Values estimated by a neural network for known or invented materials

[ML-DFT-PBEsol] MnSn2 (I4/mmm): electrical resistivity at 300 K = 31.7 μΩ·cm
[ML-r²SCAN+rVV10 with HSE06 band edges] tetragonal AgAl3Sb2Se2 (P-4m2), Se-on-Al antisite (SeAl) (remark: further charges may be stable): (0/−1) acceptor level above the valence band = 0.74 eV